Rough figures, taken from calculations and perturbed at random.

According to approximate r2SCAN, the impurity-vacancy binding energy (positive for attraction) for diffusion of molybdenum-site gold via molybdenum vacancies in bcc Mo equals about 0.70 eV.
For the impurity-vacancy binding energy (positive for attraction) of diffusion of nickel-site palladium via nickel vacancies in fcc Ni, approximate r2SCAN yields 0.1 eV.
The approximate r2SCAN number for the impurity-vacancy binding energy (positive for attraction) of diffusion of platinum-site niobium via platinum vacancies in fcc Pt (remark: The lowest form has the vacancy as far from the guest as the definition allows, so they may repel, and be kept together only by the definition) is about -0.01 eV.
The approximate r2SCAN prediction for the impurity-vacancy binding energy (positive for attraction) of diffusion of tungsten-site indium via tungsten vacancies in bcc W is 0.79 eV.
Going by approximate r2SCAN, the impurity-vacancy binding energy (positive for attraction) for diffusion of titanium-site niobium via titanium vacancies in hcp Ti should be about 0.1 eV.
In the approximate r2SCAN description of diffusion of copper-site rhenium via copper vacancies in fcc Cu (remark: The lowest form has the vacancy as far from the guest as the definition allows, so they may repel, and be kept together only by the definition), the impurity-vacancy binding energy (positive for attraction) is about 0.11 eV.
The impurity-vacancy binding energy (positive for attraction) for Sn migration by the vacancy mechanism in Au (Fm-3m, fcc, on Au's site, paired with a vacancy of Au), according to approximate r2SCAN, is 0.2 eV.
Using approximate r2SCAN, we find that the impurity-vacancy binding energy (positive for attraction) for diffusion of titanium-site cobalt via titanium vacancies in hcp Ti (remark: The search reached its limit of time before it had tried every likely hop, so a lower path is likelier than usual) is 0.22 eV.
We consider diffusion of niobium-site chromium via niobium vacancies in bcc Nb, for which the approximate r2SCAN impurity-vacancy binding energy (positive for attraction) is about 0.2 eV.
The approximate r2SCAN data give the impurity-vacancy binding energy (positive for attraction) for Pt migration by the vacancy mechanism in W (Im-3m, bcc, on W's site, paired with a vacancy of W) as about 0.86 eV.
System: diffusion of nickel-site vanadium via nickel vacancies in fcc Ni; functional: approximate r2SCAN; impurity-vacancy binding energy (positive for attraction): 0.00 eV.
Property: impurity-vacancy binding energy (positive for attraction); system: diffusion of nickel-site gallium via nickel vacancies in fcc Ni; approximate r2SCAN value: about 0.15 eV.
For diffusion of ruthenium-site zinc via ruthenium vacancies in hcp Ru, we find the approximate r2SCAN impurity-vacancy binding energy (positive for attraction) to be about 0.3 eV.
According to approximate r2SCAN, the impurity-vacancy binding energy (positive for attraction) for diffusion of niobium-site silicon via niobium vacancies in bcc Nb equals 0.5 eV.
For a system consisting of diffusion of titanium-site silicon via titanium vacancies in hcp Ti, the approximate r2SCAN impurity-vacancy binding energy (positive for attraction) is about 0.1 eV.
